# Estimates from a network trained on simulations for materials that may not exist (not calculations)

We ran ML-r2SCAN on the YNi$_{3}$–β-Ga$_{2}$O$_{3}$(100) interface and found that its energy per unit interface area is -2.63 J m⁻².
When a dilute Ag solute in Sn (I4$_{1}$/amd, no. 141) is calculated with ML-r2SCAN, the heat of solution with respect to the pure elemental solute is 0.42 eV.
When HfMoGe(001) surface (Pnma, no. 62) is calculated with ML-r2SCAN, the work function Φ is 4.30 eV.
We ran ML-r2SCAN+U on Ag$_{4}$SnPb$_{3}$O$_{10}$ (P31m, no. 157) and found that its bare plasma frequency ω$_{pl}$ is 0.27 eV.
We ran ML-r2SCAN on Sm$_{4}$Cd$_{3}$ (Cm, no. 8) and found that its resistivity ρ at 300 K is 119 μΩ·cm.
When P63mc KSnAs(10-10) on Cmc21 K2S3(010) is calculated with ML-r2SCAN+rVV10 with HSE06 band edges, the hole barrier from KSnAs into K$_{2}$S$_{3}$ is 1.90 eV.
When La$_{3}$NiGeS$_{7}$ (P1, no. 1) is calculated with ML-r2SCAN and HSE06, the ion-clamped dielectric constant is 6.25.
When vacancy-mediated In self-diffusion in V$_{2}$In$_{4}$Te$_{3}$S$_{3}$ (C2/c, no. 15) (path: the easiest) is calculated with ML-r2SCAN+rVV10 on a learned potential's paths, the activation energy for migration is 0.46 eV.
When SmThN$_{2}$ (R$\bar{3}$m, no. 166) is calculated with ML-PBEsol (remark: 4f levels left out), the predicted E$_{gap}$ is 0.00 eV.
We ran ML-r2SCANh on Na$_{6}$Sr$_{3}$Li$_{3}$GdZn$_{3}$As$_{8}$ (P$\bar{6}$m2, no. 187) and found that its predicted E$_{gap}$ is 1.24 eV.
When a Te interstitial (Te$_{i}$) in Mn$_{2}$CrTeS$_{2}$ (Ibam, no. 72) (in the growth that favours it most) is calculated with ML-r2SCAN with HSE06 band edges (remark: further charges may be stable), the midgap formation energy is 1.88 eV.
We ran ML-r2SCAN+rVV10 on C$_{30}$H$_{28}$F$_{4}$N$_{12}$O$_{6}$ (P$\bar{1}$, no. 2) (remark: without LO-TO splitting) and found that its highest phonon wavenumber at q = 0 (without LO–TO splitting) is 3255 cm-1.